Surrogate-model predictions

## PtSe₂(0001) [P-3m1]/Ir₂P(111) [Fm-3m] interface
ML-estimated r2SCAN+rVV10 results
ideal work of separation: 1.85 J/m²

## PtGe₂(110) [Pnnm]/Ba₂Bi₂O₅(10-1) [P2₁/c] interface
ML-estimated r2SCAN+rVV10 results
remark: this method failed a lab check: work of separation
ideal work of separation: 0.64 J/m²

## LuPd(100) [Pm-3m]/LaSe(100) [Fm-3m] interface
ML-estimated r2SCAN+rVV10 results
ideal work of separation: 1.53 J/m²

## Pm-3m LaCd(110) on P213 ZrOS(110)
ML-estimated r2SCAN+rVV10 results
remark: this method failed a lab check: work of separation
ideal work of separation: 1.89 J/m²

## TbAs(100) [Fm-3m]/ScNi₂(111) [Fd-3m] interface
ML-estimated r2SCAN+rVV10 results
ideal work of separation: 2.36 J/m²

## FeNi(001) [P4/mmm]/YAlO₃(100) [Pnma] interface
ML-estimated r2SCAN+rVV10 results
remark: this method failed a lab check: work of separation
ideal work of separation: 1.9 J/m²

## YbSi₂(11-21) [P6/mmm]/InI(001) [Cmcm] interface
ML-estimated r2SCAN+rVV10 results
remark: this method failed a lab check: work of separation
ideal work of separation: 0.82 J/m²

## V₃B₂(100) [P4/mbm]/In₄Se₃(010) [Pnnm] interface
ML-estimated r2SCAN+rVV10 results
remark: this method failed a lab check: work of separation
ideal work of separation: 2.03 J/m²

## Ca(111) on Ti2N(101) (anti-rutile structure)
ML-estimated r2SCAN+rVV10 results
remark: this method has passed no lab check, and failed one on pairs that react
ideal work of separation: 1.76 J/m²

## Fm-3m Pd(100) on C2/m Hf2Te(001)
ML-estimated r2SCAN+rVV10 results
ideal work of separation: 2.85 J/m²

## DyH₂(110) [Fm-3m]/TiSi₂(021) [Cmcm] interface
ML-estimated r2SCAN+rVV10 results
ideal work of separation: 1.88 J/m²

## La(0001) [P6₃/mmc]/CoAl(110) [Pm-3m] interface
ML-estimated r2SCAN+rVV10 results
ideal work of separation: 2.87 J/m²

## LaMg₂(110) [Fd-3m]/Cs₂TeCl₆(110) [Fm-3m] interface
ML-estimated r2SCAN+rVV10 results
remark: this method failed a lab check: work of separation
ideal work of separation: 1.47 J/m²

## BaMoO₃(100) [Pm-3m]/TiPtGe(110) [F-43m] interface
ML-estimated r2SCAN+rVV10 results
remark: this method failed a lab check: work of separation
ideal work of separation: 2.32 J/m²

## Lu₂Sn₂O₇(110) [Fd-3m]/Sr₃SiO(100) [Pnma] interface
ML-estimated r2SCAN+rVV10 results
ideal work of separation: 1.8 J/m²

## TaN(10-10) [P-6m2]/KMgH₃(110) [Pm-3m] interface
ML-estimated r2SCAN+rVV10 results
remark: this method failed a lab check: work of separation
ideal work of separation: 1.05 J/m²

## Ru₅Si₃(110) [Pbam]/Al(110) [Fm-3m] interface
ML-estimated r2SCAN+rVV10 results
ideal work of separation: 4.35 J/m²

## Mo₃Si(111) [Pm-3n]/MoTe₂(0001) [P6₃/mmc] interface
ML-estimated r2SCAN+rVV10 results
remark: this method failed a lab check: work of separation
ideal work of separation: 1.41 J/m²

## Pm-3m NbO(100) on P6222 NbGe2(0001)
ML-estimated r2SCAN+rVV10 results
ideal work of separation: 3.7 J/m²

## Pm-3m TiRu(110) on I41/amd Mo2N(001)
ML-estimated r2SCAN+rVV10 results
ideal work of separation: 4.18 J/m²

## FeNi₃(111) [Pm-3m]/FeNi(100) [P4/mmm] interface
ML-estimated r2SCAN+rVV10 results
ideal work of separation: 4.33 J/m²

## CuGaSe₂(110) [I-42d]/Ag₂O(110) [Pn-3m] interface
ML-estimated r2SCAN+rVV10 results
ideal work of separation: 1.23 J/m²

## YPd₃(110) [Pm-3m]/BiFeO₃(11-20) [R3c] interface
ML-estimated r2SCAN+rVV10 results
remark: this method failed a lab check: work of separation
ideal work of separation: 3.17 J/m²

## Ir(111) [Fm-3m]/SnS(100) [Pnma] interface
ML-estimated r2SCAN+rVV10 results
remark: this method failed a lab check: work of separation
ideal work of separation: 1.74 J/m²